Estimated by a model fitted to DFT

alpha-quartz SiO2 (P3221), sodium substituting for silicon next to a lithium interstitial | ML-predicted HSE06 | binding energy for Na_Si(-1) + Li_i(+1) → Na_Si–Li_i(0) 2.25 eV
HfO2 (Pca21), V_Hf-Fe_i complex | ML-estimated HSE06 | binding energy in the neutral charge state 7.27 eV
wurtzite GaN, Ga_i interstitial beside O replacing a N atom | ML-predicted HSE06 | binding energy in the neutral charge state 0.82 eV
diamond cubic Si, complex of Cu at an interstitial site and a single P atom replacing Si at nearest-neighbour separation | ML-HSE06 | binding energy associated with P_Si(+1) + Cu_i(0) → P_Si–Cu_i(+1) 0.05 eV
molybdenite (MoS2) (P63/mmc), O on S's site next to Sn on Mo's site | ML-HSE06 | fixed-charge binding energy (q = -1) 0.29 eV
alpha-Al2O3 (R-3c), complex of Mg substituting for Al and substitutional Sn on the Al sublattice | ML-HSE06 | binding energy (positive if they attract) (Mg_Al(0) + Sn_Al(+1) → Mg_Al–Sn_Al(+1)) 0.15 eV
rutile SnO2, F substituting for O immediately neighbouring Be on the Sn sublattice | ML-predicted HSE06 | binding energy with the Fermi level at the conduction band's bottom 1.58 eV
zircon, ZrSiO4, Al_Si-Zn_Si pair | ML-HSE06 | neutral complex dissociation energy 0.68 eV
cuprite Cu2O, As on O's site next to Fe on Cu's site | surrogate HSE06 | binding energy in the neutral charge state 1.68 eV
bixbyite Sc2O3, Zn_Sc-Zn_Sc complex | ML-predicted HSE06 | binding energy (positive if they attract) (Fermi level at mid-gap) -0.06 eV
anatase TiO2, chlorine replacing an oxygen atom paired with an extra, interstitial potassium atom | ML-HSE06 | neutral-state association energy -0.13 eV
β-Si3N4, single B atom replacing Si directly beside interstitial Si | ML-HSE06 | E_B (neutral) 4.75 eV
germanium, nearest-neighbor pair of a F_Ge substitution and substitutional C on the Ge sublattice | estimated HSE06 | binding energy, neutral complex from neutral partners 0.94 eV
h-BN (P63/mmc), K interstitial beside a C atom occupying a N site | estimated HSE06 | binding energy of the 0 complex 1.65 eV
wurtzite ZnO, H_i-Li_i pair | ML-HSE06 | energy released by the reaction H_i(+1) + Li_i(+1) + 2 e⁻ → H_i–Li_i(0) -0.32 eV
cubic Y2O3, single Fe atom replacing Y paired with F at a site normally held by O at nearest-neighbour distance | estimated HSE06 | pair binding energy (F_O(+1) + Fe_Y(-1) → F_O–Fe_Y(0)) 0.7 eV